CaLaAgSeS2 (space group Imm2), (010) surface, from the bulk band edges / ML-DFT (r2SCAN) / ionization potential 5.03 eV
CdS4Zn3 (space group #31), (230)-oriented surface, from the bulk band edges / ML-hybrid DFT (HSE06) / ionization potential 6.70 eV
B2O4Zn (space group #82), (132)-oriented surface, from the bulk band edges / ML-hybrid DFT (HSE06) / ionization potential 9.02 eV
F3Fe (space group #167), (01-12)-oriented surface, from the bulk band edges / ML-r2SCAN+U / ionization potential 11.08 eV
Gd4GeO8 (space group #186), (11-20)-oriented surface, from the bulk band edges / ML-hybrid DFT (HSE06) / ionization potential 5.04 eV
Cs2S (space group Fm-3m), (111) surface, from the bulk band edges / ML-r2SCAN+rVV10 / ionization potential 2.67 eV
Ag2HgSe4Si (space group #1), (111)-oriented surface, from the bulk band edges / ML-hybrid DFT (HSE06) / ionization potential 5.89 eV
PbSr3Te4 (space group #166), (10-14)-oriented surface, from the bulk band edges / ML-r2SCAN+rVV10 / ionization potential 4.69 eV
Ca2Li3N4Nb (space group #15), (100)-oriented surface, from the bulk band edges / ML-hybrid DFT (HSE06) / ionization potential 3.45 eV
Ca5Si2N6 (space group C2/m), (11-1) surface, from the bulk band edges / ML-DFT (r2SCAN) / ionization potential 2.79 eV
Li3Rh(PO4)2 (space group C2/m), (110) surface, from the bulk band edges / ML-DFT (r2SCAN) / ionization potential 5.92 eV
Ca3MoO6 (space group R3m), (11-20) surface, from the bulk band edges / ML-DFT (r2SCAN) / ionization potential 5.14 eV
CsF4IO (space group #63), (110)-oriented surface, from the bulk band edges / ML-hybrid DFT (HSE06) / ionization potential 7.96 eV
Se2SrTeTl4 (space group #176), (10-10)-oriented surface, from the bulk band edges / ML-r2SCAN+rVV10 / ionization potential 4.15 eV
LaMnO5V (space group #2), (02-3)-oriented surface, from the bulk band edges / ML-r2SCAN+U / ionization potential 5.69 eV
KS2Tb (space group #166), (01-12)-oriented surface, from the bulk band edges / ML-hybrid DFT (HSE06) (remark: 4f levels left out) / ionization potential 5.47 eV